Estimated by a model fitted to DFT

gallium nitride (GaN), Ga-O pair (Ga_i–O_N) | ML-estimated HSE06 | pairing energy (positive means attraction) for (O_N-Ga_i)[0] formed from O_N[+1] + Ga_i[+1] + 2 e⁻: 0.82 eV